Surrogate-model predictions

At the surrogate r²SCAN+rVV10 level, an orthorhombic ZrGe2 (001)/hexagonal Sc5Ge3 (10-10) stack shows a work of separation W_sep of 2.61 J/m².
At the surrogate r²SCAN+rVV10 level, an A15 Nb3Au (100)/hexagonal TaB2 (0001) stack shows a work of separation W_sep of 4.95 J/m².